Task: estimate the ML-r2SCAN+D3 result for amorphous Ge34Si6Te39S21 (remark: a learned potential made the glass).
Answer: ΔE_form -0.09 eV/atom

Task: estimate the ML-r²SCAN result for Si0.51Al0.27Y0.22O1.17N0.39 glass (remark: a learned potential made the glass).
Answer: ΔE_form -2.65 eV/atom

Task: estimate the ML-r²SCAN result for Ga0.81Al0.1Mg0.09O1.169N0.19 glass (remark: a learned potential made the glass).
Answer: ΔE_form -2.14 eV/atom

Q: What does ML-r²SCAN give for (Ga2O3)0.59(MgO)0.291(La2O3)0.12 glass (remark: a learned potential made the glass)?
A: The ΔE_form is -2.54 eV/atom.

Task: estimate the ML-r2SCAN+D3 result for Ge20Si62As18 glass (at.%) (remark: a learned potential made the glass).
Answer: ΔE_form -0.35 eV/atom

Q: What does ML-r2SCAN+D3 give for Sn16Sb7Te24Se53 glass (at.%) (remark: a learned potential made the glass)?
A: The ΔE_form is -0.12 eV/atom.

Q: What does ML-r2SCAN+D3 give for Ge19Sb15Se33S33 glass (at.%) (remark: a learned potential made the glass)?
A: The ΔE_form is -0.21 eV/atom.

Q: What does ML-r²SCAN give for (Ta2O5)0.303(SiO2)0.621(La2O3)0.076 glass (remark: a learned potential made the glass)?
A: The ΔE_form is -3.03 eV/atom.

Task: estimate the ML-r²SCAN result for (Al2O3)0.389(Sc2O3)0.287(Ta2O5)0.176(SiO2)0.148 glass (remark: a learned potential made the glass).
Answer: ΔE_form -3.23 eV/atom

Task: estimate the ML-r2SCAN+D3 result for Ge21Sb19Se60 glass (at.%) (remark: a learned potential made the glass).
Answer: ΔE_form -0.18 eV/atom

Task: estimate the ML-r2SCAN+D3 result for Ga21As18Se33S28 glass (at.%) (remark: a learned potential made the glass).
Answer: ΔE_form -0.33 eV/atom

Task: estimate the ML-r²SCAN result for Y0.46Si0.43Ti0.11O0.941N0.553 glass (remark: a learned potential made the glass).
Answer: ΔE_form -2.62 eV/atom